# Predictions of a model fitted to DFT for possibly hypothetical materials

We ran ML-r²SCAN on the (015) surface plane of HfZr₂B₄ (Immm) and found that its surface energy γ is 2.90 J/m^2. We ran ML-r²SCAN on Zn₂InNbN₄ (I4̄2m) and found that its elastic shear modulus is 62 GPa. We ran ML-r2SCAN+rVV10 on Sc₂OSe (P6₃/mmc) and found that its predicted E_gap is 0.00 eV. When oxygen-site palladium in PbO (Pbcm) (in the growth that favours it most) is calculated with ML-r2SCAN+rVV10 with HSE06 band edges (remark: further charges may be stable), the E_form (EF at midgap) is 1.77 eV. When Zn₃₅In₇Se₄₆Te₁₂ glass is calculated with ML-r2SCAN+rVV10 (remark: a learned potential made the glass), the modulus of elasticity is 35.1 GPa. When Nb3V2Sn8Te12Os5 (P-4) is calculated with ML-r²SCAN, the bare plasma frequency ωpl is 0.82 eV. We ran ML-r2SCAN+U on VFO(PO4)2 (P4/ncc) and found that its electron band mass is 8.9 m₀. When Na₂PbCl₆ (Fm3̄m) is calculated with ML-r2SCAN+rVV10, the effective hole mass is 2.25 m₀. When a ZrGe contact to diamond(111) is calculated with ML-r2SCAN with HSE06 band edges (remark: this method failed a lab check), the Schottky barrier height for electrons is 3.97 eV. We ran ML-HSE06 + spin-orbit coupling on GaAs/InAs0.5Sb0.5 on In0.625Al0.375As(001) (remark: this method failed a lab check) and found that its conduction band offset (second layer relative to the first layer) is -0.03 eV. When C₃H₉Cl₃GaOP (Cc) is calculated with ML-r2SCAN+rVV10, the effective hole mass is 12.7 m₀. When Zr₂RhCu (Amm2) is calculated with ML-r²SCAN, the B0 is 143 GPa. When Tl3Ni4Sb2TePd2 (P-6m2) is calculated with ML-r2SCAN, quasi-harmonic to first order, the αV/3 at 300 K (r2SCAN) is 17.9 ppm/K. When K₂Rb₄Hg₃S₆ (Fm3̄m) is calculated with ML-r²SCAN, the predicted E_gap is 2.32 eV. When the (213̄0) surface plane of Al₅C₃N (P6₃mc) (from the bulk band edges) is calculated with ML-r²SCAN, the E_vac − E_VBM is 4.23 eV. We ran ML-r²SCAN on the Hf–Si antisite pair in HfSi₂N₄ (P3̄m1) (charge: 0) and found that its ΔE for site exchange of a nearby atom pair is 2.17 eV. When Ca3Fe4Ga4 (I-43m) is calculated with ML-r²SCAN, the predicted E_gap is 0.00 eV. We ran ML-r2SCAN+rVV10 on C₁₁H₈N₃CaO₄ (R3m) and found that its electron band mass is 7.9 m₀. When ScCu₅NbN₇ (R3̄m) is calculated with ML-GGA-PBEsol, the elastic shear modulus is 52 GPa. When the (211) surface plane of Sr₂RhH₆ (Fm3̄m) is calculated with ML-r²SCAN, the surface energy γ is 0.65 J/m^2. We ran ML-HSE on CdZn3(CN2)4 (I-42m) and found that its predicted E_gap is 4.12 eV. When Sr₄Sc₂Cu₉AgBi₁₂Au₂ (P2/m) is calculated with ML-r²SCAN, the bare plasma frequency ωpl is 3.35 eV. When ScCu3Zn9 (C2/m) is calculated with ML-PBEsol + spin-orbit coupling, the resistivity ρ at 300 K is 17.5 μΩ·cm. We ran ML-r2SCAN+rVV10 on CaSO₄(001) with a Th₂N₂Te(101) overlayer, fit 3 (remark: this method failed a lab check) and found that its interface separation energy is 0.60 J/m^2. When La₄CO₃ (P2/c) is calculated with ML-r²SCAN, the predicted E_gap is 0.00 eV. We ran ML-r²SCAN on HfZr₄Ru₅ (P4/mmm) and found that its bare plasma frequency ωpl is 4.37 eV. When the (114) surface of ThGe (I41/amd) is calculated with ML-r2SCAN+rVV10, the WF is 3.31 eV. When a NbAu₂(101̄0)/HfS₃(001) stack is calculated with ML-r2SCAN+rVV10 with HSE06 band edges (remark: this method failed a lab check), the Schottky barrier height for electrons is 0.11 eV. We ran ML-r2SCAN+rVV10 with HSE06 band edges on O on N's site in Zn(N3)2 (P21/c) (remark: further charges may be stable) and found that its acceptor level (0/-) above Ev is 2.89 eV. We ran ML-r2SCAN+rVV10 on P4/mmm BaNb4O6(001) on Pnma NiSi(111) (remark: this method failed a lab check) and found that its interface separation energy is 1.73 J/m^2. When Nd₆Si₂N₃O₃ (R3̄) is calculated with ML-r²SCAN, the resistivity ρ at 300 K is 90 μΩ·cm. When the CuZn(110)/N-ended ε-Fe2N-structured Ta₂N(1̄21̄1) interface is calculated with ML-r2SCAN+rVV10 (remark: this method failed a lab check), the work of interfacial separation per unit area is 2.65 J/m^2.